Compound & Symmetry & System & Functional & E$_f$ [eV] \\
\hline
Ba5In4Te4Se7 & Imm2 & neutral Se vacancy, Se-rich & ML-r2SCAN & 1.9 \\
La4Rh3Cu & Pmm2 & neutral Cu vacancy, Cu-rich & ML-r2SCAN & 0.4 \\
Sm$_2$Mn$_3$Sb$_4$S$_{12}$ & No. 2 & neutral missing S atom (VS), sulfur-rich environment & ML-r2SCAN+rVV10 & 1.9 \\
PdSbZr & No. 198 & neutral missing Pd atom (VPd), palladium-rich environment & ML-r2SCAN & 1.4 \\
K$_2$InSbTe$_4$ & No. 117 & neutral missing Sb atom (VSb), antimony-rich environment & ML-r2SCAN & 1.6 \\
SrEu$_4$O$_5$ & No. 87 & neutral missing Sr atom (VSr), strontium-rich environment & ML-r2SCAN & 2.1 \\
CsSnGe$_3$Pt$_3$ & No. 155 & neutral missing Ge atom (VGe), germanium-rich environment & ML-r2SCAN & 1.3 \\
Li$_3$BaMnN$_3$ & No. 148 & neutral missing N atom (VN), nitrogen-rich environment & ML-r2SCAN & 2.6 \\
La$_2$RhRuO$_8$ & No. 2 & neutral missing Rh atom (VRh), rhodium-rich environment & ML-r2SCAN+U & 5.3 \\
PdIn & No. 221 & neutral missing Pd atom (VPd), palladium-rich environment & ML-r2SCAN & 0.7 \\
Ti$_{25}$Ta$_5$N$_{29}$ & No. 83 & neutral missing N atom (VN), nitrogen-rich environment & ML-r2SCAN & 1.1 \\
CaTiPd4 & P-6m2 & neutral Ca vacancy, Ca-rich & ML-r2SCAN & 3.3 \\
V5Cu4Si4 & I4/m & neutral Cu vacancy, Cu-rich & ML-r2SCAN & 1.2 \\
Rb$_3$CaTl$_3$NiO$_8$ & No. 123 & neutral missing O atom (VO), oxygen-rich environment & ML-r2SCAN+U & 1.5 \\
Cu7Si6O18 & R3 & neutral O vacancy, O-rich & ML-r2SCAN & 3.2 \\
BaSc$_2$ZrO$_6$ & No. 12 & neutral missing O atom (VO), oxygen-rich environment & ML-r2SCAN+rVV10 & 6.8 \\
Sc$_2$O$_2$Se & No. 194 & neutral missing Sc atom (VSc), scandium-rich environment & ML-r2SCAN & 8.8 \\
MgAl$_2$Ga$_2$Sb$_4$Se & No. 160 & neutral missing Se atom (VSe), selenium-rich environment & ML-r2SCAN & 4.2 \\
Mo$_3$Sn$_2$C & No. 213 & neutral missing Mo atom (VMo), molybdenum-rich environment & ML-r2SCAN & 0.7 \\
Gd$_2$Mo$_4$O$_{15}$ & No. 14 & neutral missing O atom (VO), oxygen-rich environment & ML-r2SCAN & 4.2 \\
MnB$_7$ & No. 74 & neutral missing B atom (VB), boron-rich environment & ML-r2SCAN & 1.6 \\
CaAc$_4$CoSn$_3$O$_{14}$ & No. 121 & neutral missing Ac atom (VAc), actinium-rich environment & ML-r2SCAN & 10.8 \\
MnS2 & Pbca & neutral Mn vacancy, Mn-rich & ML-r2SCAN+rVV10 & 2.7 \\
CsBC$_3$ClF$_9$ & No. 198 & neutral missing Cs atom (VCs), cesium-rich environment & ML-r2SCAN & 6.7 \\